# Predictions of a model fitted to DFT for real and hypothetical materials (not simulated directly)

* Hf2FeH6C2O6 (space group P4mm): ML-r2SCAN+U+rVV10 and HSE06 static dielectric constant 7.5
* ordered Hf0.75Ti0.25Se2 (space group I4_1md): ML-r2SCAN and r2SCAN+rVV10 static dielectric constant 55.3
* iron chromium oxide FeCrO3 (space group Pnma): ML-HSE static dielectric constant 19.9
* strontium platinum sulfide SrPt2S4 (space group P2_1/m): ML-r²SCAN static dielectric constant 15.6
* Ga2BiSbS6 (space group P2_1/c): ML-r2SCAN and r2SCAN+rVV10 static dielectric constant 25.8
* BeTiO3 (space group R-3): ML-PBE0 static dielectric constant 22.4
* Y2Mn3Al2Zn2O11 (space group P2_1/c): ML-PBEsol+U static dielectric constant 13.4
* sodium mercury telluride Na16Hg3Te8 (space group R-3m): ML-r2SCAN and r2SCAN+rVV10 static dielectric constant 10.4